CdZnSe2 (space group Pmn2_1) | ML-DFT (r2SCAN) | speed of sound (longitudinal): 3.9 km s⁻¹